crystal, theory, remark, rigid work of separation [J m⁻²]
film of Tc3Mo on amorphous SiO2, ML-r2SCAN, a learned potential made the glass, 1.5
"film of Al3Cd on amorphous ZrO2, interfacial oxygen 2 nm⁻²", ML-r2SCAN, a learned potential made the glass, 2.7
film of RuCo on amorphous SiO2, ML-r2SCAN, a learned potential made the glass, 0.9
film of AgCo on amorphous ZrO2, ML-r2SCAN, a learned potential made the glass, 0.5
film of Mn3Sr on amorphous ZrO2, ML-r2SCAN, a learned potential made the glass, 2.6
film of Sr3Mo on amorphous HfO2, ML-r2SCAN, a learned potential made the glass, 2.7
"film of AgIr on amorphous Al2O3, interfacial oxygen 7 nm⁻²", ML-r2SCAN, a learned potential made the glass, 2.1
"film of Sn3W on amorphous ZrO2, interfacial oxygen 2 nm⁻²", ML-r2SCAN, a learned potential made the glass, 1.4
film of GaBi on amorphous Al2O3, ML-r2SCAN, a learned potential made the glass, 0.4
film of NiFe on amorphous SiO2, ML-r2SCAN, a learned potential made the glass, 1.0
film of crystalline ZrTiC2 on amorphous HfO2, ML-r2SCAN, a learned potential made the glass, 1.8
"film of crystalline VWN2 on amorphous ZrO2, interfacial oxygen 2 nm⁻²", ML-r2SCAN, a learned potential made the glass, 3.2
"film of crystalline W3HfC4 on amorphous ZrO2, interfacial oxygen 7 nm⁻²", ML-r2SCAN, a learned potential made the glass, 2.9
"film of crystalline Zr3AgN4 on amorphous HfO2, interfacial oxygen 2 nm⁻²", ML-r2SCAN, a learned potential made the glass, 3.8
film of InPb on amorphous ZrO2, ML-r2SCAN, a learned potential made the glass, 0.3
film of AgOs on amorphous HfO2, ML-r2SCAN, a learned potential made the glass, 0.7